Estimates for ideal, clean interfaces

tetragonal NbAs (101) on a cubic CdF2 (111) substrate; ML-predicted r2SCAN+rVV10 (remark: this method failed a lab check: work of separation); work of separation 1.32 J/m²
α-V3S (110) on a cubic ZrMo2 (111) substrate; ML-predicted r2SCAN+rVV10; work of separation 4.1 J/m²
monoclinic Sr2Ru3O10 (10-1) on a hexagonal WN (10-12) substrate; ML-predicted r2SCAN+rVV10; work of separation 4.81 J/m²
cubic ZrRh3 (100) on a cubic LiZn (100) substrate; ML-predicted r2SCAN+rVV10; work of separation 3.31 J/m²
orthorhombic V3B4 (001) on a cubic CrN (100) substrate; ML-predicted r2SCAN+rVV10 (remark: this method failed a lab check: work of separation); work of separation 4.42 J/m²
rhombohedral Bi (01-12) on an orthorhombic CaTi2O4 (010) substrate; ML-predicted r2SCAN+rVV10; work of separation 1.35 J/m²
cubic ZrN (100) on a rhombohedral Bi2Te3 (0001) substrate; ML-predicted r2SCAN+rVV10 (remark: this method failed a lab check: work of separation); work of separation 0.95 J/m²
orthorhombic ZnSiN2 (010) on a wurtzite-derived Zn2PN3 (100) substrate; ML-predicted r2SCAN+rVV10; work of separation 3.7 J/m²
A15 W (100) on a hexagonal Mg (0001) substrate; ML-predicted r2SCAN+rVV10; work of separation 2.91 J/m²
C11b TaNi2 (001) on a monoclinic Pt6Si5 (001) substrate; ML-predicted r2SCAN+rVV10; work of separation 4.28 J/m²
NaCl-type ThSe (100) on a NaCl-type TbTe (100) substrate; ML-predicted r2SCAN+rVV10; work of separation 1.24 J/m²
Fd-3m LaRu2(110) on P21/c Ca3WO6(010); ML-predicted r2SCAN+rVV10 (remark: this method failed a lab check: work of separation); work of separation 2.18 J/m²